Learned estimates of DFT results for materials that may not exist (not calculations).

We ran ML-r2SCAN+rVV10 with HSE06 band edges on the cubic YPd3(111)/rhombohedral nickel chloride (0001) interface (remark: this method failed a lab check) and found that its electron Schottky barrier is 1.09 eV.
When YCaTe2 [P31m] is calculated with ML-r2SCAN+rVV10, the compression modulus is 50.8 GPa.
When Hg2CaSe3 [Pnma] (T = 300 K) is calculated with ML-r²SCAN, the lattice thermal conductivity without isotope scattering is 0.40 W/m-K.
We ran an ML model of a dielectric-dependent hybrid with spin–orbit coupling on PbHfO3/KNb0.75Sb0.25O3 on GdScO3(001) (remark: this method failed a lab check) and found that its ΔEv (PbHfO3 relative to KNb0.75Sb0.25O3) is 1.07 eV.
We ran ML-r²SCAN on the (001) surface of YVO2(SeO3)2 [P21/c] (from the bulk band edges) and found that its valence band maximum below the vacuum level is 7.14 eV.
When amorphous Si18.4Mg18Sr4.5O59.2 is calculated with ML-r²SCAN (remark: a learned potential made the glass), the ΔEf is -3.00 eV/atom.
We ran ML-r2SCAN+U+rVV10 on Cu2Y2O5 [I41/amd] and found that its compression modulus is 145 GPa.
We ran ML-HSE on a P vacancy defect in silicon diphosphide [P21/c] (remark: further charges may be stable) and found that its (+1/0) defect level above the top of the valence band is 0.59 eV.
When W2Si3O12 [Pbcn] is calculated with ML-r2SCAN+D4, the predicted VBM–CBM gap is 3.30 eV.
We ran ML-r2SCAN+rVV10 on amorphous Zn30.2Sn11.1Mg3.1O55.6 (remark: a learned potential made the glass) and found that its Young's modulus E is 107 GPa.
We ran ML-r2SCAN+rVV10 on 1L-ZrS2 contacted by purple plague (111) and found that its unrelaxed separation energy per unit area is 1.03 J m-2.
We ran ML-r2SCAN+rVV10 on 1L-BiOBr contacted by tin(100) and found that its unrelaxed separation energy per unit area is 0.28 J m-2.
When Tl3Sr2YO8 [P21/m] is calculated with ML-HSE06, on the structure from r2SCAN, the optical dielectric constant is 4.53.
We ran ML-r²SCAN on a (110) slab of calcium zirconate [Pm-3m] and found that its valence band maximum below the vacuum level is 6.13 eV.
We ran ML-r2SCAN+U on W3Cu3K2O11 [R-3m] and found that its ħω_p is 2.16 eV.
We ran ML-r²SCAN on PtIr3 [P-4m2] and found that its average linear thermal expansivity at T = 300 K is 6.8 10⁻⁶/K.
When Bi2PdNi [P-3m1] is calculated with ML-r²SCAN, the shear modulus G is 33.2 GPa.
When bilayer TiNbTe4 is calculated with ML-r2SCAN+rVV10 (remark: this method failed a lab check), the separation work is 0.371 J m-2.
We ran ML-r²SCAN on Ag3Cu4Mg2Nd [R-3] and found that its compression modulus is 83 GPa.
When a (010) slab of Sn3PdSr3 [C2/m] is calculated with ML-r²SCAN, the surface energy σ is 0.76 J m-2.
When Rb4MgF6 [R-3c] is calculated with ML-r2SCAN+rVV10, the predicted VBM–CBM gap is 6.63 eV.
We ran ML-r²SCAN on crystalline CuRu on an a-HfO2 substrate (remark: a learned potential made the glass) and found that its unrelaxed interfacial separation energy per unit area is 1.39 J m-2.
When the interface of In0.3125Al0.6875As0.4375Sb0.5625 with MgSe1−xTex (x = 0.5625) on a (001) GaSb substrate is calculated with ML-HSE06 with spin–orbit coupling (remark: this method failed a lab check), the ΔEv (In0.3125Al0.6875As0.4375Sb0.5625 relative to MgSe0.4375Te0.5625) is 1.22 eV.
We ran ML-r2SCAN+rVV10 with HSE06 band edges on P63mc GaN(11-20) on P63/mmc WSe2(0001), fit 2 and found that its ΔEv (GaN relative to WSe2) is -1.19 eV.
We ran ML-HSE on NiMn9O15 [P-1] and found that its predicted VBM–CBM gap is 1.30 eV.
When the hexagonal zirconium(0001)/tetragonal silver gallium sulfide (101) interface is calculated with ML-r2SCAN+rVV10 with HSE06 band edges (remark: this method failed a lab check), the electron Schottky barrier is 0.56 eV.
When BeSr2Si2O7 [P-421m] is calculated with ML-r²SCAN, the direction-averaged phonon thermal conductivity of the isotopically pure crystal at 300 K from the Boltzmann transport equation with r2SCAN is 4.9 W/m-K.
When a vanadium vacancy defect in bismuth vanadate [I41/amd] (growth conditions giving the lowest defect formation energy) is calculated with ML-r2SCAN with HSE06 band edges (remark: further charges may be stable), the formation energy ΔEf with the Fermi level at the center of the bandgap is 3.93 eV.
We ran ML-r²SCAN on the (001) surface of Ti8Ga4CuSn [Cmme] and found that its r²SCAN adsorption energy of OH is -2.21 eV.
When 1L-PtSe2 contacted by vanadium(110) is calculated with ML-r2SCAN+rVV10, the unrelaxed separation energy per unit area is 3.60 J m-2.
We ran ML-r2SCAN+rVV10 on R32 Ni3Se2(01-12) on P4/nmm HfSiS(001) (remark: this method failed a lab check) and found that its interface separation energy is 0.54 J m-2.
When Bi2HoO4I [P4/mmm] is calculated with ML-r2SCANh, the optical dielectric constant is 5.67.